Values estimated by a neural network for possibly hypothetical materials (not calculations):

With ML-HSE06 with spin-orbit coupling where it matters, averaged at 300 K, we obtain for Cs₂NaLiTe₂ [P6₃/mmc] (carriers: both) an avg. mh* at the HSE06 level of 1.4 m0. With ML-r2SCAN, we obtain for FrSb₄F₁₃ [I4̄] a hole eff. mass of 8 m0. With ML-r2SCAN+rVV10, we obtain for NaBi3S5 [C2/m] a hole eff. mass of 0.8 m0. With ML-r2SCAN+rVV10, we obtain for LuAcS₃ [Pnma] a hole eff. mass of 0.8 m0. With ML-r2SCAN, we obtain for Ag₂TlF₅ [Cmcm] a hole eff. mass of 4 m0. Calculations on MgBi2S4 [Pnma] with ML-r2SCAN+rVV10 yield a hole eff. mass of 1.1 m0. With ML-r2SCAN, we obtain for Sr₂Ga₂NiO₂P₂ [P1̄] a hole eff. mass of 0.7 m0. With ML-r2SCAN, we obtain for CsLa(NH2)4 [C2/c] a hole eff. mass of 6 m0. With ML-r2SCAN+U+rVV10, we obtain for Y2MgMoO6 [Pmmn] a hole eff. mass of 7 m0. With ML-r2SCAN+U, we obtain for RbAu₂GeO₄ [F222] a hole eff. mass of 2.6 m0. Calculations on K₄ZnO₃ [Cc] with ML-r2SCAN yield a hole eff. mass of 17 m0. With ML-r2SCAN+rVV10, we obtain for K₂CeF₄Cl₂ [C2/m] a hole eff. mass of 5 m0.